Estimates for ideal, clean interfaces

film of hexagonal CoSn(202̄1) on hexagonal GaN(101̄0)
functional: ML-r2SCAN+rVV10
remark: this method failed a lab check: work of separation
work of separation: 1.6 J/m²

film of hexagonal Zr(101̄0) on cubic AlSb(100)
functional: ML-r2SCAN+rVV10
remark: this method failed a lab check: work of separation
work of separation: 2.9 J/m²

Cmcm YSi(001) on P-6m2 LiPd(0001)
functional: ML-r2SCAN+rVV10
work of separation: 2.85 J/m²

film of hexagonal Nb₄AlC₃(0001) on tetragonal CuAlTe₂(103)
functional: ML-r2SCAN+rVV10
remark: this method failed a lab check: work of separation
work of separation: 2.49 J/m²

film of hexagonal Ti(0001) on cubic YNi₂(111)
functional: ML-r2SCAN+rVV10
work of separation: 3.42 J/m²

P4/mmm TaRu(111) on P4/mmm CoPt(100)
functional: ML-r2SCAN+rVV10
work of separation: 5.7 J/m²

P-3m1 TiTe2(0001) on Cmcm TlI(001)
functional: ML-r2SCAN+rVV10
remark: this method failed a lab check: work of separation
work of separation: 0.28 J/m²

film of cubic LaZn(110) on rhombohedral Ga₂O₃(011̄2)
functional: ML-r2SCAN+rVV10
remark: this method failed a lab check: work of separation
work of separation: 2.4 J/m²

film of cubic Co₂FeAl(110) on cubic TmAu(110)
functional: ML-r2SCAN+rVV10
work of separation: 3.06 J/m²

film of cubic SrZrO₃(110) on orthorhombic BaPbO₃(100)
functional: ML-r2SCAN+rVV10
work of separation: 2.95 J/m²

film of cubic NbN(100) on hexagonal SrCuAs(0001)
functional: ML-r2SCAN+rVV10
remark: this method failed a lab check: work of separation
work of separation: 0.74 J/m²

P42/n Hf3Ge(100) on P-43m Cu3TaS4(100)
functional: ML-r2SCAN+rVV10
remark: this method failed a lab check: work of separation
work of separation: 2.43 J/m²

film of orthorhombic Ni₂Si(001) on trigonal SrSb₂O₆(101̄1)
functional: ML-r2SCAN+rVV10
remark: this method failed a lab check: work of separation
work of separation: 2.32 J/m²

film of cubic YAg(110) on monoclinic Lu₂WO₆(101)
functional: ML-r2SCAN+rVV10
remark: this method failed a lab check: work of separation
work of separation: 2.04 J/m²

film of cubic MgAu(100) on TiSi₂(010) (Fddd)
functional: ML-r2SCAN+rVV10
work of separation: 2.28 J/m²

film of cubic RuAl(111) on hexagonal Zr₅Al₃C(0001)
functional: ML-r2SCAN+rVV10
work of separation: 5.02 J/m²

film of monoclinic Ni₃Sn₄(201̄) on rhombohedral RbTmS₂(0001)
functional: ML-r2SCAN+rVV10
remark: this method failed a lab check: work of separation
work of separation: 0.45 J/m²

film of hexagonal Sr(101̄0) on orthorhombic IrSi(011)
functional: ML-r2SCAN+rVV10
work of separation: 2.38 J/m²

film of hexagonal Ti(0001) on tetragonal CaZnF₄(112)
functional: ML-r2SCAN+rVV10
remark: this method failed a lab check: work of separation
work of separation: 2.15 J/m²

film of cubic V₃Ge(111) on cubic Fe(111)
functional: ML-r2SCAN+rVV10
work of separation: 5.5 J/m²

film of hexagonal MoC(101̄0) on cubic V₃Sb(111)
functional: ML-r2SCAN+rVV10
work of separation: 4.67 J/m²

Fd-3m LaPt2(110) on P63/mmc Ta4AlC3(0001)
functional: ML-r2SCAN+rVV10
work of separation: 3.86 J/m²

film of hexagonal Zr₅Al₃C(101̄1) on tetragonal LaOF(100)
functional: ML-r2SCAN+rVV10
remark: this method failed a lab check: work of separation
work of separation: 1.32 J/m²

film of cubic InAs(110) on rhombohedral RbErO₂(101̄4)
functional: ML-r2SCAN+rVV10
work of separation: 0.5 J/m²

film of tetragonal WB(001) on cubic YAg(100)
functional: ML-r2SCAN+rVV10
work of separation: 3.69 J/m²

film of cubic HoTl(111) on trigonal ThCu₂P₂(0001)
functional: ML-r2SCAN+rVV10
remark: this method failed a lab check: work of separation
work of separation: 1.89 J/m²

film of hexagonal Ti₂AlC(0001) on cubic ScAs(100)
functional: ML-r2SCAN+rVV10
work of separation: 3.17 J/m²

F-43m InAs(100) on I4/mmm Sr2ZnN2(001)
functional: ML-r2SCAN+rVV10
work of separation: 0.83 J/m²

film of cubic MgPd(100) on orthorhombic InS(100)
functional: ML-r2SCAN+rVV10
remark: this method failed a lab check: work of separation
work of separation: 1.39 J/m²

Pm-3m ScAl3(100) on Fm-3m HfN(100)
functional: ML-r2SCAN+rVV10
work of separation: 2 J/m²

film of cubic Au(110) on monoclinic Ta₆S(001)
functional: ML-r2SCAN+rVV10
work of separation: 4.5 J/m²

film of hexagonal Ti₂AlC(0001) on cubic Pt(110)
functional: ML-r2SCAN+rVV10
work of separation: 5.89 J/m²